Estimates from a network trained on simulations (not calculations)

ML-r2SCAN shifted to the HSE06 gap run on K2CaNb6F18 (R-3, #148) finished: index of refraction at 589 nm for light polarized perpendicular to the c-axis = 1.92
ML-r2SCAN shifted to the HSE06 gap run on ThTiO4 (I41/a) finished: index of refraction at 589 nm for light polarized perpendicular to the c-axis = 2.17
ML-r2SCAN shifted to the HSE06 gap run on LiBiS2 (R-3m, #166) finished: index of refraction at 589 nm for light polarized perpendicular to the c-axis = 3.54
ML-r2SCAN shifted to the HSE06 gap run on Li3Sc3TcO8 (R-3m, #166) finished: index of refraction at 589 nm for light polarized perpendicular to the c-axis = 2.07
ML-r2SCAN shifted to the HSE06 gap run on Rb3AcCo2O6 (P-3m1) finished: index of refraction at 589 nm for light polarized perpendicular to the c-axis = 1.89
ML-r2SCAN+U shifted to the HSE06 gap run on MgGa4NiO8 (P4_122, #91) finished: index of refraction at 589 nm for light polarized perpendicular to the c-axis = 1.91
ML-r2SCAN shifted to the HSE06 gap run on MgZn2IrO6 (R3, #146) finished: index of refraction at 589 nm for light polarized perpendicular to the c-axis = 3.94
ML-r2SCAN+rVV10 shifted to the HSE06 gap run on RbTeP (P6_3mc, #186) finished: index of refraction at 589 nm for light polarized perpendicular to the c-axis = 3.24
ML-r2SCAN shifted to the HSE06 gap + spin-orbit coupling run on MgB2C2 (P-3m1) finished: index of refraction at 589 nm for light polarized perpendicular to the c-axis = 3.25
ML-r2SCAN shifted to the HSE06 gap run on PbPa2O6 (P-3m1, #164) finished: index of refraction at 589 nm for light polarized perpendicular to the c-axis = 2.36
ML-r2SCAN+rVV10 shifted to the HSE06 gap run on RbYTeSe (R3m, #160) finished: index of refraction at 589 nm for light polarized perpendicular to the c-axis = 2.65
ML-r2SCAN shifted to the HSE06 gap run on Sr5Nb4O15 (P-3c1) finished: index of refraction at 589 nm for light polarized perpendicular to the c-axis = 2.18
ML-r2SCAN+rVV10 shifted to the HSE06 gap run on H2HgI4 (I-4, #82) finished: index of refraction at 589 nm for light polarized perpendicular to the c-axis = 2.41
ML-r2SCAN+U shifted to the HSE06 gap run on WOF3 (P4_1, #76) finished: index of refraction at 589 nm for light polarized perpendicular to the c-axis = 2.08
ML-r2SCAN+rVV10 shifted to the HSE06 gap run on potassium hexabromotellurate (P-31m, #162) finished: index of refraction at 589 nm for light polarized perpendicular to the c-axis = 2.33
ML-r2SCAN+rVV10 shifted to the HSE06 gap run on DyCl3 (P63/m) finished: index of refraction at 589 nm for light polarized perpendicular to the c-axis = 1.95
ML-r2SCAN shifted to the HSE06 gap run on NdSeF (P63/mmc) finished: index of refraction at 589 nm for light polarized perpendicular to the c-axis = 2.52
ML-r2SCAN+U shifted to the HSE06 gap run on lead tetrafluoride (I4_1/a, #88) finished: index of refraction at 589 nm for light polarized perpendicular to the c-axis = 1.76
ML-r2SCAN shifted to the HSE06 gap run on Tl4RhFe3S8 (R-3m, #166) finished: index of refraction at 589 nm for light polarized perpendicular to the c-axis = 4.13
ML-r2SCAN shifted to the HSE06 gap run on Fr3W2OF10 (I4/mmm, #139) finished: index of refraction at 589 nm for light polarized perpendicular to the c-axis = 1.62
ML-r2SCAN shifted to the HSE06 gap run on Ba2SeO5 (I4mm, #107) finished: index of refraction at 589 nm for light polarized perpendicular to the c-axis = 1.81
ML-r2SCAN shifted to the HSE06 gap run on GdNb7O19 (P-6c2, #188) finished: index of refraction at 589 nm for light polarized perpendicular to the c-axis = 2.35
ML-r2SCAN+U shifted to the HSE06 gap run on Fr2TlVOF5 (I4mm, #107) finished: index of refraction at 589 nm for light polarized perpendicular to the c-axis = 1.67
ML-r2SCAN shifted to the HSE06 gap run on CaHgZnF6 (P-31c, #163) finished: index of refraction at 589 nm for light polarized perpendicular to the c-axis = 1.55
ML-r2SCAN+U shifted to the HSE06 gap run on Ba3CaMn2O8 (P4mm) finished: index of refraction at 589 nm for light polarized perpendicular to the c-axis = 2.42
ML-r2SCAN shifted to the HSE06 gap run on bismuth antimonate (I4_1/a, #88) finished: index of refraction at 589 nm for light polarized perpendicular to the c-axis = 2.31
ML-r2SCAN+rVV10 shifted to the HSE06 gap run on La3CuSiSe7 (P6_3, #173) finished: index of refraction at 589 nm for light polarized perpendicular to the c-axis = 2.96
ML-r2SCAN shifted to the HSE06 gap run on Mg4Sb2S (I4/mmm, #139) finished: index of refraction at 589 nm for light polarized perpendicular to the c-axis = 3.72
ML-r2SCAN+rVV10 shifted to the HSE06 gap run on ordered CsSr0.5Ba0.5Bi (P-4m2, #115) finished: index of refraction at 589 nm for light polarized perpendicular to the c-axis = 3.31
ML-r2SCAN shifted to the HSE06 gap run on BaZrN2 (R-3m, #166) finished: index of refraction at 589 nm for light polarized perpendicular to the c-axis = 3.42
ML-r2SCAN shifted to the HSE06 gap run on K2PuSi3O9 (P6_3, #173) finished: index of refraction at 589 nm for light polarized perpendicular to the c-axis = 1.62
ML-r2SCAN shifted to the HSE06 gap run on Zn2Sn3O8 (R-3m, #166) finished: index of refraction at 589 nm for light polarized perpendicular to the c-axis = 1.96